Estimated by a model fitted to DFT

formula	space group	system	theory	remark	result
monoclinic HfO2	-	complex formed by an interstitial Ni atom and Zr incorporated on the Hf sublattice	ML-estimated HSE06	shallow levels aren't counted	ε(+/2+) − Ev 2.24 eV
4H-SiC	P63mc	complex formed by an interstitial Li atom and Au incorporated on the C sublattice	surrogate HSE06	shallow levels aren't counted	ε(0/+) − Ev 1.01 eV